{"formula": "C12H13CdFO6Se2", "sg": "P21", "xc": "ML-r2SCAN+rVV10", "hole mass [m_e]": 6}
{"formula": "Ra2NiF6", "sg": "I4/mmm", "xc": "ML-r2SCAN+U", "hole mass [m_e]": 14}
{"formula": "Tl₂SrInCl₅", "sg": "Cmc2₁, No. 36", "xc": "ML-r2SCAN+rVV10", "hole mass [m_e]": 1.8}
{"formula": "GdSBr", "sg": "P2₁/c, No. 14", "xc": "ML-r2SCAN+rVV10", "hole mass [m_e]": 1.2}
{"formula": "MgAsO₄·H₂O", "sg": "C2/c, No. 15", "xc": "ML-r2SCAN+U", "hole mass [m_e]": 7}
{"formula": "MnIn₂Te₃S", "sg": "P1, No. 1", "xc": "ML-r2SCAN+rVV10", "hole mass [m_e]": 0.9}
{"formula": "AsTeCl", "sg": "R3m", "xc": "ML-r2SCAN+rVV10", "hole mass [m_e]": 0.8}
{"formula": "YCoSc₆Br₁₂", "sg": "R3̄, No. 148", "xc": "ML-r2SCAN+rVV10", "hole mass [m_e]": 5}
{"formula": "Ge3Pd2SeS6", "sg": "P4/mmm", "xc": "ML-r2SCAN+rVV10", "hole mass [m_e]": 1.0}
{"formula": "BeZnCl₂F₂", "sg": "R3̄, No. 148", "xc": "ML-r2SCAN+rVV10", "hole mass [m_e]": 5}
{"formula": "AgRuF₆", "sg": "P3̄1c, No. 163", "xc": "ML-DFT-r2SCAN", "hole mass [m_e]": 8}
{"formula": "SrLaGaZrO₆", "sg": "Pc, No. 7", "xc": "ML-DFT-r2SCAN", "hole mass [m_e]": 3}
{"formula": "K₂U₂V₂SnPbO₁₆", "sg": "P1̄, No. 2", "xc": "ML-DFT-r2SCAN", "hole mass [m_e]": 7}
{"formula": "Ca₄Si₃Sn₆O₁₉", "sg": "I4/mmm, No. 139", "xc": "ML-DFT-r2SCAN", "hole mass [m_e]": 3.0}
{"formula": "Li₃AgOs₂Br₁₀F₂", "sg": "P2₁/c, No. 14", "xc": "ML-r2SCAN+rVV10", "hole mass [m_e]": 3.0}
{"formula": "BiGa₂AlO₆", "sg": "P3₁, No. 144", "xc": "ML-r2SCAN, averaged at 300 K, over all directions", "mean hole mass [mₑ]": 3.1}